Surrogate-model predictions

Q: What does ML-estimated HSE06 give for the S_N-O_i pair in wurtzite AlN?
A: The binding energy of the +1 complex is 0.18 eV.

Task: estimate the estimated HSE06 result for the S_Si-K_i complex in 3C-SiC.
Answer: binding energy evaluated at mid-gap -0.8 eV

Q: What does surrogate HSE06 give for the Ti_Hf-H_i complex in monoclinic HfO2 (space group P21/c)?
A: The reaction energy gain for Ti_Hf(0) + H_i(+1) → Ti_Hf–H_i(+1) is 0.2 eV.

Task: estimate the estimated HSE06 result for scandium replacing a silicon atom next to a V_N vacancy in β-Si3N4.
Answer: binding energy, neutral complex from neutral partners 4.42 eV

Q: What does surrogate HSE06 give for Nb on Ga's site next to O on Sb's site in cubic GaSb (remark: shallow levels aren't counted)?
A: The transition level for +1/0 relative to the VBM is 0.37 eV.

Task: estimate the ML-HSE06 result for S at an O site next to a Li_i interstitial in cuprite Cu2O.
Answer: Fermi-level-dependent binding energy at the conduction band's bottom -0.01 eV

Task: estimate the ML-estimated HSE06 result for substitutional bismuth on the germanium sublattice paired with tellurium at a germanium site in diamond-cubic Ge.
Answer: association energy for Bi_Ge(+1) + Te_Ge(+2) + 2 e⁻ → Bi_Ge–Te_Ge(+1) 0.33 eV

Q: What does ML-HSE06 give for an extra Ni atom between lattice sites adjacent to Ti occupying one La site in rhombohedral LaAlO3 (space group R-3c)?
A: The fixed-charge binding energy (q = +2) is 0.69 eV.

Task: estimate the ML-estimated HSE06 result for O substituting for S next to the Ga_W substitutional defect in tungstenite (WS2) (space group P63/mmc) (remark: shallow levels aren't counted).
Answer: E(-1/-2) − E_VBM 0.59 eV

Q: What does ML-estimated HSE06 give for a vacant O site in the first coordination shell of Ga substituting for Ce in ceria (CeO2) (space group Fm-3m)?
A: The energy gain upon Ga_Ce(-1) + v_O(+2) → Ga_Ce–v_O(+1) is 0.98 eV.

Q: What does surrogate r2SCAN give for Ga_Ir with a neighbouring V_Ir in Ir (fcc)?
A: The hopping barrier for long-range diffusion is 2.37 eV.

Q: What does ML-predicted HSE06 give for Li replacing an Al atom next to N substituting for O in α-Al2O3?
A: The binding energy (Fermi level at mid-gap) is -1.01 eV.